Predictions of a model fitted to DFT for possibly hypothetical materials:

When Mn4Sn4SbP3O24 (P-3, no. 147) is calculated with ML-r²SCAN+U and HSE06, the high-frequency relative permittivity is 3.51.
We ran ML-HSE06 on CuGaTeS (Cc) and found that its high-frequency relative permittivity is 8.2.
We ran ML-r²SCAN on HoPO4 (I41/amd) and found that its high-frequency relative permittivity is 3.11.
When BaAg2SiTeS3 (P1, no. 1) is calculated with ML-r²SCAN, the electronic part of the relative permittivity at the r²SCAN level is 6.26.
We ran ML-r²SCAN on Cu6GeMoS8 (F-43m, no. 216) and found that its high-frequency relative permittivity is 8.1.
We ran ML-r²SCAN+U and HSE06 on NiFeO(PO4) (Pnma, no. 62) and found that its high-frequency relative permittivity is 3.75.
We ran ML-PBE0 on HgBrF3 (P-6m2) and found that its high-frequency relative permittivity is 2.95.
We ran ML-HSE06 on H31C24N3O3 (R3, no. 146) and found that its high-frequency relative permittivity is 2.50.
When CuHg2GaS4 (C2/c, no. 15) is calculated with ML-r²SCAN, the electronic part of the relative permittivity at the r²SCAN level is 9.6.
When Y3CuO5 (P63/mmc) is calculated with ML-HSE06, the high-frequency relative permittivity is 3.81.
When Ag2MgGeS4 (I-42m, no. 121) is calculated with ML-HSE06, the high-frequency relative permittivity is 5.30.
We ran ML-r²SCAN on Gd3Fe6Cu3Bi3MoO24 (Ama2) and found that its electronic part of the relative permittivity at the r²SCAN level is 6.33.